* LiTiMn2Al2Sb (P-4, #81), (0 0 1) surface plane: ML-r²SCAN surface formation energy 0.93 J m⁻²
* ordered Ba0.75Sr0.25Sn2 (Cm, #8), (0 2 1) surface plane: ML-GGA-PBEsol surface formation energy 0.52 J m⁻²
* InGa2Si3Ge3Sb3 (Pnma, #62), (0 2 1) surface plane: ML-r2SCAN+rVV10 surface formation energy 0.91 J m⁻²
* Mn4Nb3As3N3 (P63/mmc, #194), (20-23) surface plane: ML-r²SCAN surface formation energy 1.42 J m⁻²